Estimates for ideal, clean interfaces

R-3m Y2C(10-14) on Fm-3m Au(100) / ML-estimated r2SCAN+rVV10 / interface separation energy: 3.1 J/m²